Estimated by a model fitted to DFT

ML-r2SCAN+rVV10 gives Pm-3m LaPd3(100) on F-43m YPtSb(100) (remark: this method failed a lab check: work of separation) a work of separation per unit area of 2.6 J m-2.
ML-r2SCAN+rVV10 gives orthorhombic AlGaN<sub>2</sub>(010) [wurtzite (10-10)] covered by rhombohedral GaF<sub>3</sub>(01-12) a work of separation per unit area of 1.2 J m-2.
ML-r2SCAN+rVV10 predicts that Fd-3m LiGa(110) on I4/mmm MoSi2(101) has a work of separation per unit area of 2 J m-2.
ML-r2SCAN+rVV10 gives Cmcm FeAl6(100) on P63/mmc Re(10-11) a work of separation per unit area of 4.6 J m-2.